Machine-learning estimates for possibly hypothetical materials (not first-principles results).

Na2Zn2CBrN3 (space group P-1), temperature: 300
functional: ML-r²SCAN+rVV10
average lattice thermal conductivity κL at 300 K without isotope scattering (Boltzmann transport equation, r2SCAN): 1.29 W/mK

In2CuPt (space group P21/m)
functional: ML-DFT-r2SCAN
shear modulus μ: 33.9 GPa